Calculated results with some random noise added

compound  space group  system  theory  remark  result
HfO2  Pca21  La on Hf's site next to Y on Hf's site  approximate hybrid DFT (HSE06)  -  binding energy (positive if they attract) (La_Hf(0) + Y_Hf(0) → La_Hf–Y_Hf(0)) 0.93 eV
zinc-blende gallium arsenide  -  nearest-neighbor Ga_As–Zn_Ga pair  approximate hybrid DFT (HSE06)  -  binding energy (positive if they attract) (Ga_As(0) + Zn_Ga(-1) → Ga_As–Zn_Ga(-1)) 0.57 eV
diamond cubic silicon  Fd-3m, #227  nearest-neighbor Te_Si–C_i pair  approximate hybrid DFT (HSE06)  -  binding energy (positive if they attract) (Te_Si(+2) + C_i(0) → Te_Si–C_i(+2)) 0.39 eV
zinc-blende cadmium telluride  -  nearest-neighbor As_Te–Ga_Cd pair  approximate hybrid DFT (HSE06)  -  binding energy (positive if they attract) (Fermi level at the conduction band's bottom) 0.38 eV
cubic indium phosphide  F-43m, #216  nearest-neighbor O_P–Vac_P pair  approximate hybrid DFT (HSE06)  the host may rearrange around O_P–v_P(+2)  binding energy (positive if they attract) (Fermi level at mid-gap) 0.1 eV
hexagonal gallium nitride  -  nearest-neighbor Mn_Ga–Vac_N pair  approximate hybrid DFT (HSE06)  -  binding energy (positive if they attract) (between neutral defects) 2.83 eV
4H-silicon carbide  -  nearest-neighbor Be_Si–N_C pair  approximate hybrid DFT (HSE06)  -  binding energy (positive if they attract) (Be_Si(-1) + N_C(+1) → Be_Si–N_C(0)) 1.16 eV
beta-gallium oxide  C2/m, #12  nearest-neighbor Zn_Ga–Li_i pair  approximate hybrid DFT (HSE06)  -  binding energy (positive if they attract) (between neutral defects) 4.53 eV
beta-silicon nitride  -  nearest-neighbor C_N–H_i pair  approximate hybrid DFT (HSE06)  -  binding energy (positive if they attract) (C_N(-1) + H_i(+1) → C_N–H_i(0)) 2.72 eV
bixbyite scandium oxide  -  nearest-neighbor Mg_Sc–Vac_Sc pair  approximate hybrid DFT (HSE06)  Mg_Sc–v_Sc(+1) can rearrange into a lower defect; the host may rearrange around Mg_Sc–v_Sc(+1); the host may rearrange around v_Sc(+1)  binding energy (positive if they attract) (Mg_Sc(0) + v_Sc(+1) → Mg_Sc–v_Sc(+1)) 1.5 eV
tetragonal strontium titanate  I4/mcm, #140  nearest-neighbor La_Sr–La_Sr pair  approximate hybrid DFT (HSE06)  sensitive to the host's soft mode; the perfect host can distort, which the reference lacks  binding energy (positive if they attract) (Fermi level at mid-gap) -0.24 eV
2H-tungsten disulfide  -  nearest-neighbor C_S–O_S pair  approximate hybrid DFT (HSE06)  -  binding energy (positive if they attract) (C_S(-2) + O_S(0) → C_S–O_S(-2)) -0.25 eV